Estimates for ideal, clean interfaces

| Crystal | Functional | W_sep [J/m^2] |
|---|---|---|
| P63/mmc Ti3SiC2(10-12) on P63/mmc Cd(10-10) | ML-r2SCAN+rVV10 | 1.9 |